C$_{20}$H$_{18}$Br$_4$Cl$_2$Pu$_2$N$_2$O$_2$ [P-1, no. 2] by ML-r2SCAN+rVV10 → conduction-band effective mass 24.0 m_0
Al$_6$Ga$_3$Re$_2$As$_9$P$_8$ [Imm2, no. 44] by ML-r2SCAN+rVV10 → conduction-band effective mass 0.68 m_0
Nd$_5$S$_4$IBr$_6$ [P2$_1$, no. 4] by ML-r2SCAN+rVV10 → conduction-band effective mass 2.25 m_0
FrRh(SeO4)2 [Cm] by ML-DFT (r2SCAN) → conduction-band effective mass 1.59 m_0
ScBTe$_3$ [Pnma, no. 62] by ML-r2SCAN+U → conduction-band effective mass 0.82 m_0
ZnSc$_3$InGa$_4$TiO$_{15}$ [P2$_1$, no. 4] by ML-DFT (r2SCAN) → conduction-band effective mass 1.84 m_0
ZnIr2Se4 [Fd-3m] by ML-DFT (r2SCAN) → conduction-band effective mass 0.38 m_0
NiHfS3 [P21/m] by ML-r2SCAN+rVV10 → conduction-band effective mass 0.96 m_0
InAsS$_4$ [P-1, no. 2] by ML-r2SCAN+rVV10 → conduction-band effective mass 0.79 m_0
BiBS$_3$ [I4$_1$/amd, no. 141] by ML-r2SCAN+rVV10, without spin-orbit coupling, over all directions → conduction-band effective mass 0.42 m_0
AgZnInF$_6$ [R3, no. 146] by ML-r2SCAN+rVV10 → conduction-band effective mass 0.49 m_0
Rb$_3$K$_3$MgBr$_8$ [R-3m, no. 166] by ML-r2SCAN+rVV10 → conduction-band effective mass 0.42 m_0
BaCd$_2$V$_2$O$_8$ [I4$_1$/acd, no. 142] by ML-r2SCAN+U → conduction-band effective mass 5.0 m_0
Ge$_5$H$_3$N$_3$S$_2$ [P-31m, no. 162] by ML-r2SCAN+rVV10 → conduction-band effective mass 0.59 m_0
SrCaSn$_4$Te$_6$ [P-1, no. 2] by ML-r2SCAN+rVV10 → conduction-band effective mass 0.258 m_0
CsKMgH$_4$ [Cmcm, no. 63] by ML-DFT (r2SCAN) → conduction-band effective mass 0.56 m_0